Estimated by a model fitted to DFT

{"compound": "α-Al2O3", "system": "complex of a copper atom at an interstitial site and a Cu_i interstitial", "method": "ML-estimated HSE06", "binding energy for all-neutral constituents [eV]": 2.69}
{"compound": "tetragonal SrTiO3", "system": "Ge_Sr-Co_i pair", "method": "ML-estimated HSE06", "charge-conserving binding energy for Ge_Sr(0) + Co_i(+1) → Ge_Sr–Co_i(+1) [eV]": 0.63}
{"compound": "monoclinic ZrO2", "space_group": "P21/c", "system": "complex of a Ba atom occupying a Zr site and a P atom occupying a Zr site", "method": "ML-HSE06", "pair binding energy for a Fermi level at the conduction band's bottom [eV]": -0.14}
{"compound": "rock-salt MgO", "system": "C on Mg's site next to I on O's site", "method": "estimated HSE06", "Fermi-level-dependent binding energy at the valence band's top [eV]": 0.54}
{"compound": "bulk 2H-WSe2", "system": "nearest-neighbor pair of Re substituting for W and Re in place of one W atom", "method": "ML-estimated HSE06", "binding energy evaluated at mid-gap [eV]": -0.24}
{"compound": "tungstenite (WS2)", "space_group": "P63/mmc", "system": "Be at a site normally held by W and substitutional Nb on the W site on neighbouring sites", "method": "ML-estimated HSE06", "binding energy of the neutral pair [eV]": 0.36}
{"compound": "monoclinic HfO2", "system": "Ba occupying one Hf site as a nearest neighbour of one Fe atom in an interstitial position", "method": "estimated HSE06", "binding energy with pair and constituents neutral [eV]": 4.33}
{"compound": "zinc-blende GaAs", "space_group": "F-43m", "system": "Ge occupying one Ga site in the first coordination shell of Si at a site normally held by Ga", "method": "ML-HSE06", "E_B (neutral) [eV]": -0.29}
{"compound": "3C-SiC", "space_group": "F-43m", "system": "Ge occupying one Si site next to a single Al atom replacing Si", "method": "estimated HSE06", "association energy for Al_Si(-1) + Ge_Si(0) → Al_Si–Ge_Si(-1) [eV]": -0.07}
{"compound": "beta-Si3N4", "space_group": "P63/m", "system": "complex of sulfur on the nitrogen site and titanium at a silicon site", "method": "ML-predicted HSE06", "pair binding energy (S_N(-1) + Ti_Si(-2) → S_N–Ti_Si(-3)) [eV]": 0.1}
{"compound": "wurtzite AlN", "space_group": "P63mc", "system": "complex of Br on the N site and Ge replacing an Al atom", "method": "ML-predicted HSE06", "binding energy (positive if they attract) (Br_N(0) + Ge_Al(-1) → Br_N–Ge_Al(-1)) [eV]": 1.33}
{"compound": "bixbyite In2O3", "system": "one P atom in place of a host In atom with one Na atom in an interstitial position as its nearest neighbour", "method": "estimated HSE06", "binding energy (Fermi level at the host's own trapped hole's level) [eV]": -2.35}
{"compound": "diamond-cubic Ge", "space_group": "Fd-3m", "system": "substitutional Si on the Ge sublattice beside Au on the Ge site", "method": "ML-predicted HSE06", "equilibrium binding energy at the valence band's top [eV]": -0.03}
{"compound": "crystalline InGaZnO4, with Ga and Zn ordered in rows", "system": "Zr on In's site next to interstitial F", "method": "estimated HSE06", "reaction energy gain for Zr_In(+1) + F_i(0) → Zr_In–F_i(+1) [eV]": 0.29}
{"compound": "wurtzite GaN", "space_group": "P63mc", "system": "Nb_Ga substitution paired with an extra, interstitial C atom", "method": "ML-HSE06", "neutral binding energy [eV]": 1.62}
{"compound": "hexagonal La2O3", "space_group": "P-3m1", "system": "empty O lattice site directly beside a single Sc atom replacing La", "method": "ML-HSE06", "complex binding energy with E_F at mid-gap [eV]": 0.52}
{"compound": "zinc-blende CdTe", "space_group": "F-43m", "system": "C on Te's site next to a vacancy of Te", "method": "ML-estimated HSE06", "reaction energy gain for C_Te(0) + v_Te(+2) → C_Te–v_Te(+2) [eV]": 0.45}
{"compound": "Hf0.5Zr0.5O2 in hafnia's polar orthorhombic form, with Hf and Zr in alternate (001) planes", "system": "V_O defect and Ag at a site normally held by Hf side by side", "method": "ML-HSE06", "binding energy (positive if they attract) (Fermi level at the conduction band's bottom) [eV]": 0.43}
{"compound": "silicon", "system": "nearest-neighbor pair of a Cu_i interstitial and arsenic in place of one silicon atom", "method": "ML-predicted HSE06", "energy released by the reaction As_Si(+1) + Cu_i(0) → As_Si–Cu_i(+1) [eV]": 0.04}
{"compound": "CuAu-I ordered InGaAs2", "system": "Ge_In-Cu_i pair, an ordered alloy", "method": "estimated HSE06", "binding energy for Ge_In(+1) + Cu_i(+1) → Ge_In–Cu_i(+2) [eV]": -0.29}
{"compound": "bulk 2H-MoS2", "system": "Al_Mo-F_S complex", "method": "surrogate HSE06", "defect-pair binding energy for Al_Mo(-2) + F_S(0) → Al_Mo–F_S(-2) [eV]": 1.71}
{"compound": "beta-Ga2O3", "system": "As occupying one O site as a nearest neighbour of a single Ta atom replacing Ga", "method": "surrogate HSE06", "binding energy of the pair in charge state +3 [eV]": -0.6}
{"compound": "hexagonal BN", "system": "Al on B's site next to La on B's site", "method": "ML-predicted HSE06", "binding energy of the complex formed via Al_B(-2) + La_B(0) → Al_B–La_B(-2) [eV]": 1.11}
{"compound": "quartz-type GeO2", "system": "one Sn atom in place of a host Ge atom as a nearest neighbour of Al on the Ge sublattice", "method": "surrogate HSE06", "neutral complex dissociation energy [eV]": 0.12}